Predictions of a model fitted to DFT for possibly hypothetical materials (not first-principles results).

[ML-r²SCAN] Ni2Au3Si [Fd-3m]: elastic modulus c12 = 158 GPa
[ML-r²SCAN] YSc4Ti3Al6V2Pt16 [P4mm]: elastic modulus c12 = 117 GPa
[ML-r2SCAN+rVV10] osmium tetrachloride (OsCl4) [P-1]: elastic modulus c12 = 11 GPa
[ML-r²SCAN] Zr2ZnAl3 [Pm-3n]: elastic modulus c12 = 63 GPa
[ML-r²SCAN] Sr4NbAlGe6Rh8 [P-4m2]: elastic modulus c12 = 82 GPa
[ML-r²SCAN] Y3Si [I4/mmm]: elastic modulus c12 = 36 GPa
[ML-r²SCAN] Mg3CuCo8 [R3m]: elastic modulus c12 = 102 GPa
[ML-r2SCAN+U] Li2FeF4 [P4_2/mnm]: elastic modulus c12 = 51 GPa
[ML-r²SCAN] VNi3Ag2Sn4Rh4 [Fmmm]: elastic modulus c12 = 118 GPa
[ML-r2SCAN+rVV10 and r2SCAN] K3Ca4Ni4Hg2As [R32]: elastic modulus c12 = 25 GPa
[ML-r²SCAN] V10Cu5Ag4Sn6O12 [P6_3/mmc]: elastic modulus c12 = 79 GPa
[ML-r2SCAN+rVV10] In2GeTe4 [P21]: elastic modulus c12 = 12 GPa
[ML-r2SCAN+rVV10] C12H12BiBr3O2 [P-1]: elastic modulus c12 = 9 GPa
[ML-r²SCAN] Ba10NaIn4Si4Pd4 [Cmcm]: elastic modulus c12 = 19 GPa
[ML-r²SCAN] Ba10Y4Cu10Rh7 [Pmm2]: elastic modulus c12 = 29 GPa
[ML-r²SCAN] Li2Cu3 [P-1]: elastic modulus c12 = 51 GPa
[ML-r²SCAN] Zr2GePS2 [P-4m2]: elastic modulus c12 = 85 GPa
[ML-r²SCAN] YMg16Zn8Ga4 [I-43m]: elastic modulus c12 = 34 GPa
[ML-r²SCAN] IrCu5 [Cmmm]: elastic modulus c12 = 168 GPa
[ML-r²SCAN] TaV5C6 [C2/m]: elastic modulus c12 = 159 GPa
[ML-r²SCAN] La4Ir3Sc [P1]: elastic modulus c12 = 55 GPa
[ML-r²SCAN] SrHg2Cd9 [I4_1/amd]: elastic modulus c12 = 39 GPa
[ML-r²SCAN] Ni4VFe5 [P4/mmm]: elastic modulus c12 = 145 GPa
[ML-r²SCAN] Sr2Ru2Si2C [C2/m]: elastic modulus c12 = 44 GPa
[ML-r²SCAN] Rh4Co3Au [P4/mmm]: elastic modulus c12 = 127 GPa
[ML-r²SCAN] LaCoV [C2/m]: elastic modulus c12 = 45 GPa
[ML-r²SCAN] Y2Nb2CBi2 [I4/mmm]: elastic modulus c12 = 61 GPa
[ML-r²SCAN] Sn5Ga6 [Cmmm]: elastic modulus c12 = 35 GPa
[ML-r²SCAN] NiBeAs [F-43m]: elastic modulus c12 = 99 GPa
[ML-r²SCAN] MoCoAs [Pnma]: elastic modulus c12 = 174 GPa
[ML-r2SCAN+rVV10] ScF5 [I4/m]: elastic modulus c12 = 7 GPa
[ML-r²SCAN] Hf3MgZn2 [P4/mmm]: elastic modulus c12 = 76 GPa